Estimated by a model fitted to DFT

Q: What does ML-r2SCAN+rVV10 give for BaSe(100) [Fm-3m] with a Si(111) [Fd-3m] overlayer?
A: The ideal work of separation (W_sep) is 0.88 J/m².

Task: estimate the ML-r2SCAN+rVV10 result for SrCO3(001) [Pnma] with a RbDyO2(0001) [R-3m] overlayer.
Answer: ideal work of separation (W_sep) 0.57 J/m²

Task: estimate the ML-r2SCAN+rVV10 result for ZrW2(110) [Fd-3m] with a NbRh3(110) [Pm-3m] overlayer.
Answer: ideal work of separation (W_sep) 6.12 J/m²

Q: What does ML-r2SCAN+rVV10 give for Imm2 SrSi6N8(010) on R-3c TeO3(01-12)?
A: The ideal work of separation (W_sep) is 3.91 J/m².

Q: What does ML-r2SCAN+rVV10 give for LaGaO3(001) [Pnma] with a Ta(110) [Im-3m] overlayer (remark: this method failed a lab check: work of separation)?
A: The ideal work of separation (W_sep) is 2.97 J/m².

Q: What does ML-r2SCAN+rVV10 give for Hf(10-10) [P63/mmc] with a Pd2Ge(10-10) [P-62m] overlayer?
A: The ideal work of separation (W_sep) is 4.2 J/m².

Q: What does ML-r2SCAN+rVV10 give for HfO2(111) [Fm-3m] with a RuSb2(010) [Pnnm] overlayer?
A: The ideal work of separation (W_sep) is 0.45 J/m².

Task: estimate the ML-r2SCAN+rVV10 result for Fm-3m Ag(110) on P42/mnm RuO2(100).
Answer: ideal work of separation (W_sep) 1.26 J/m²